According to ML-r²SCAN, InAs (110) covered by C49-TiSi2 has an interface energy of 0.9 J/m².

According to ML-r²SCAN, Si (100) covered by Pt2Ge, with Hf segregated at the interface has an interface energy of -0.5 J/m².

According to ML-r²SCAN, 4H-SiC (000-1) covered by VN has an interface energy of 0.5 J/m².

At the ML-r²SCAN level, Si (111) covered by VIr3 shows an interface energy of -0.2 J/m².

At the ML-r²SCAN level, Os on AlSb(001) shows an interface energy of 1.5 J/m².

According to ML-r²SCAN, AlAs (001) covered by PdAs2 has an interface energy of 1.0 J/m².

According to ML-r²SCAN, AlN (10-10) covered by ZrSi2 has an interface energy of 1.8 J/m².

According to ML-r²SCAN, MnSi on Ga2AsP(001) has an interface energy of 2.2 J/m².

According to ML-r²SCAN, InAlP2 (110) covered by Ni2Ge has an interface energy of 0.9 J/m².

At the ML-r²SCAN level, CdS (0001) covered by Co shows an interface energy of 1.6 J/m².

At the ML-r²SCAN level, Ge (110) covered by La3In shows an interface energy of -2.0 J/m².

At the ML-r²SCAN level, Si (111) covered by Mg3La shows an interface energy of 0.0 J/m².

According to ML-r²SCAN, CdS (0001) covered by Pd3P has an interface energy of 0.8 J/m².

At the ML-r²SCAN level, VSn2 on ZnSe(001) shows an interface energy of 0.6 J/m².

At the ML-r²SCAN level, SiGe (110) covered by HfGe2 shows an interface energy of 1.1 J/m².

According to ML-r²SCAN, β-Ga2O3 (100) covered by HfGe has an interface energy of -2.6 J/m².

At the ML-r²SCAN level, AlGaN2 (000-1) covered by Ca5Sb3 shows an interface energy of 1.3 J/m².

According to ML-r²SCAN, GaSb (100) covered by TiAl has an interface energy of 0.7 J/m².

According to ML-r²SCAN, AlAs (110) covered by YPt3 has an interface energy of 0.3 J/m².

At the ML-r²SCAN level, GaN (000-1) covered by VSn2 shows an interface energy of 1.3 J/m².

According to ML-r²SCAN, Ga2AsSb (001) covered by V3Si has an interface energy of 1.0 J/m².

According to ML-r²SCAN, InAs (110) covered by InBi has an interface energy of 0.4 J/m².

At the ML-r²SCAN level, Ga2AsSb (001) covered by NiSb shows an interface energy of 0.8 J/m².

At the ML-r²SCAN level, GaAs (100) covered by Ta5As4 shows an interface energy of 1.1 J/m².

According to ML-r²SCAN, Sc3CoC4 on Si(110), with segregated Be has an interface energy of 0.4 J/m².

At the ML-r²SCAN level, ZnO (0001) covered by Dy shows an interface energy of -7.1 J/m².

According to ML-r²SCAN, InAlAs2 (110) covered by WSi2 has an interface energy of 2.0 J/m².

According to ML-r²SCAN, Si (110) covered by Cu2As has an interface energy of 0.5 J/m².

At the ML-r²SCAN level, TiPdGe on Si(110) shows an interface energy of 0.5 J/m².

At the ML-r²SCAN level, ZnSe (001) covered by TiSi2 shows an interface energy of 0.7 J/m².

According to ML-r²SCAN, ZnO (000-1) covered by RuSb has an interface energy of 1.2 J/m².

At the ML-r²SCAN level, CdZnTe2 (001) covered by CuAl shows an interface energy of 1.0 J/m².